Surrogate-model predictions for real and hypothetical materials (not calculations)

With ML-r²SCAN, we obtain for amorphous SiO2/HfO2 with an oxide layer of 75% Sr and 25% Dy (remark: a learned potential made the glass; this method failed a lab check; the HfO2 is largely crystalline) a V$_{t}$ shift of -1.00 V.
Calculations on SnMoO4 [Ama2] with ML-r²SCANh yield an ion-clamped dielectric constant of 6.2.
With ML-r²SCAN with HSE06 band edges, we obtain for the ZrSi$_{2}$/ZnO(10-10) metal-semiconductor junction (remark: this method failed a lab check) an n-type barrier height of -0.3 eV.
Calculations on tetragonal AlZn$_{2}$Ca$_{5}$ [I4/mcm, tetragonal] with ML-r²SCAN yield a K$_{0}$ of 30 GPa.
With ML-r²SCAN+rVV10, we obtain for AgInO$_{2}$(01-12) (R-3m) on a LiF(100) (Fm-3m) substrate (remark: this method failed a lab check) a work of separation of 0.5 J/m².
With ML-r²SCAN+rVV10, we obtain for Ti$_{5}$Si$_{4}$(101) (P4$_{1}$2$_{1}$2) on a SnWO$_{4}$(010) (Pnna) substrate (remark: this method failed a lab check) a work of separation of 1.6 J/m².
With ML-r²SCAN+rVV10, we obtain for amorphous As18Si11Se47S24 (remark: a learned potential made the glass) a mass density of 3.5 g/cm^3.
Calculations on LaHfBi2NO5 [P3] with ML-PBE0 yield an ion-clamped dielectric constant of 5.2.
With ML-HSE, we obtain for orthorhombic Fe$_{3}$Ba$_{2}$O$_{3}$S$_{2}$ [Pbam, orthorhombic] an ion-clamped dielectric constant of 5.4.
Calculations on the (01-12) surface of Zn2LaSbO6 [R-3] with ML-r²SCAN yield an IP of 5.8 eV.
With ML-r²SCAN, we obtain for the (130) surface plane of tetragonal CuMg$_{4}$Se$_{5}$ [I-4, tetragonal] a surface energy σ of 0.5 J/m².
Calculations on the ErGa$_{2}$/ZnO(0001) metal-semiconductor junction with ML-r²SCAN yield an interface energy of -3.1 J/m².
With ML-r²SCAN, we obtain for monoclinic Rh$_{2}$Pd$_{4}$IrCu$_{2}$Hf$_{9}$ [Pm, monoclinic] a shear elastic modulus of 43 GPa.
Calculations on monoclinic PW$_{3}$C [Pm, monoclinic] with ML-r²SCAN, from the Fermi surface yield an average unscreened plasma frequency of 4.3 eV.
Calculations on amorphous Si58B23Li13Ta6 oxide with ML-r²SCAN with HSE06's shift (remark: a learned potential made the glass; this method failed a lab check) yield a predicted Tauc bandgap E$_{g}$ of 5.9 eV.
Calculations on SiO$_{2}$/HfO$_{2}$ (amorphous, oxide dipole layer with Ca/Eu = 75/25) with ML-r²SCAN (remark: a learned potential made the glass; this method failed a lab check; the HfO2 is largely crystalline) yield a V$_{t}$ shift of -0.77 V.